Surrogate-model predictions

compound & theory & remark & work of separation W$_{sep}$ [J/m²] \\
\hline
ZnO (10$\bar{1}$0) (P6$_3$mc)/TiO$_2$ (112) (I4$_1$/amd) interface & ML-r²SCAN+rVV10 & - & 0.97 \\
Ag (110) (Fm$\bar{3}$m)/TiGa$_3$ (112) (I4/mmm) interface & ML-r²SCAN+rVV10 & - & 1.87 \\
ScB$_{12}$ (100) (Fm$\bar{3}$m)/Sr$_3$BiN (100) (Pm$\bar{3}$m) interface & ML-r²SCAN+rVV10 & this method failed a lab check: work of separation & 2.05 \\
ScSi (010) (Cmcm)/Zr$_5$Te$_4$ (100) (I4/m) interface & ML-r²SCAN+rVV10 & - & 0.99 \\
Sn(100) on CdF2(110) (fluorite structure) & ML-r²SCAN+rVV10 & this method failed a lab check: a work of adhesion's change between two substrates & 0.7 \\
AlTi$_4$N$_3$ (0001) (P6$_3$/mmc)/CaF$_2$ (110) (Fm$\bar{3}$m) interface & ML-r²SCAN+rVV10 & this method failed a lab check: work of separation & 0.73 \\
Pm-3m BaMoO3(110) on P4mm BaTiO3(100) & ML-r²SCAN+rVV10 & this method failed a lab check: work of separation & 1.61 \\
Nb$_3$Te (110) (Pm$\bar{3}$n)/BN (110) (F$\bar{4}$3m) interface & ML-r²SCAN+rVV10 & this method failed a lab check: work of separation & 2.36 \\
Pt3Sn(111) on VSi-ended V3Si(001) (A15 structure) & ML-r²SCAN+rVV10 & this method has passed no lab check, and failed one on pairs that react & 4.02 \\
C2/m TiO(20-1) on I-42d CuAlTe2(001) & ML-r²SCAN+rVV10 & this method failed a lab check: work of separation & 1.21 \\
WN (0001) (P$\bar{6}$m2)/CaS (100) (Fm$\bar{3}$m) interface & ML-r²SCAN+rVV10 & this method failed a lab check: work of separation & 1.39 \\
PtAl (100) (P2$_1$3)/CaO (100) (Fm$\bar{3}$m) interface & ML-r²SCAN+rVV10 & this method failed a lab check: work of separation & 1.6 \\
Fd-3m LaNi2(110) on Pnma Cd2GeAs4(001) & ML-r²SCAN+rVV10 & this method failed a lab check: work of separation & 2 \\
GeS (100) (Pnma)/SnSb$_2$Te$_4$ (0001) (R$\bar{3}$m) interface & ML-r²SCAN+rVV10 & - & 0.32 \\
Y$_4$C$_5$ (010) (Pbam)/ZnS (10$\bar{1}$0) (P6$_3$mc) interface & ML-r²SCAN+rVV10 & this method failed a lab check: work of separation & 1.76 \\
Ti$_3$Al (0001) (P6$_3$/mmc)/Li (111) (Im$\bar{3}$m) interface & ML-r²SCAN+rVV10 & - & 1.95 \\
PrPt$_2$ (100) (Fd$\bar{3}$m)/Cu$_3$NbSe$_4$ (100) (P$\bar{4}$3m) interface & ML-r²SCAN+rVV10 & this method failed a lab check: work of separation & 1.79 \\
Ag$_3$PO$_4$ (110) (P$\bar{4}$3n)/PtAs$_2$ (110) (Pa$\bar{3}$) interface & ML-r²SCAN+rVV10 & - & 1.45 \\
Te$_2$O$_5$ (100) (P2$_1$)/Ag$_2$BaGeS$_4$ (110) (I$\bar{4}$2m) interface & ML-r²SCAN+rVV10 & - & 0.99 \\
YB-terminated YB$_2$ (11$\bar{2}$1) (aluminium diboride structure) with a TiN (001) overlayer & ML-r²SCAN+rVV10 & this method has passed no lab check, and failed one on pairs that react & 1.67 \\
CuAlO$_2$ (01$\bar{1}$2) (R$\bar{3}$m)/SrHCl (001) (P4/nmm) interface & ML-r²SCAN+rVV10 & - & 0.38 \\
Ti$_5$Se$_4$ (100) (I4/m)/LiZnN (110) (F$\bar{4}$3m) interface & ML-r²SCAN+rVV10 & this method failed a lab check: work of separation & 1.2 \\
Pd(111) on PdSi(011) (MnP structure) & ML-r²SCAN+rVV10 & this method has passed no lab check, and failed one on pairs that react & 3.79 \\
Ba$_2$SnO$_4$ (001) (I4/mmm)/GaSb (110) (F$\bar{4}$3m) interface & ML-r²SCAN+rVV10 & - & 0.32 \\
Fm-3m Ar(110) on I4/mmm Ba4Sb2O(001) & ML-r²SCAN+rVV10 & - & 0.1 \\
R-3m LiPb(10-11) on Pna21 LiB3O5(100) & ML-r²SCAN+rVV10 & this method failed a lab check: work of separation & 0.77 \\
GeO$_2$ (100) (rutile structure) with an AgMg (110) overlayer & ML-r²SCAN+rVV10 & this method failed a lab check: a work of adhesion's change between two substrates & 1.4 \\
Nb (110) (Im$\bar{3}$m)/WTe$_2$ (001) (Pmn2$_1$) interface & ML-r²SCAN+rVV10 & - & 1.65 \\
NbAs (101) (I4$_1$md)/Ba$_3$P$_4$ (110) (Fdd2) interface & ML-r²SCAN+rVV10 & this method failed a lab check: work of separation & 1.76 \\
Im-3m V(110) on I4/mcm Zr2Ni(211) & ML-r²SCAN+rVV10 & - & 4.11 \\
CaF$_2$ (110) (Fm$\bar{3}$m)/Ca$_3$AsN (100) (Pnma) interface & ML-r²SCAN+rVV10 & - & 1.25 \\
ZrSiS (001) (P4/nmm)/Mo$_3$Te$_4$ (10$\bar{1}$1) (R$\bar{3}$) interface & ML-r²SCAN+rVV10 & - & 0.53 \\